Estimated by a model fitted to DFT

antifluorite Mg₂Si(110)/antifluorite Na₂O(110) interface by surrogate r2SCAN+rVV10 -> work of separation 1.16 J m⁻²
bcc Nb(110)/trigonal AgScSe₂(10-10) interface by surrogate r2SCAN+rVV10 (remark: this method failed a lab check: work of separation) -> work of separation 2.37 J m⁻²